Machine-learning estimates for possibly hypothetical materials

[ML-r2SCAN] NbInRh2 (space group P4/mmm, no. 123): rigidity modulus = 79 GPa
[ML-r2SCAN] LiSeO4·3H2O (space group Cc): rigidity modulus = 14 GPa
[ML-r2SCAN+rVV10] Y3ScAg2 (space group P4/mmm, no. 123): rigidity modulus = 30 GPa
[ML-r2SCAN] Ga3InAl (space group P42nm, no. 102): rigidity modulus = 13 GPa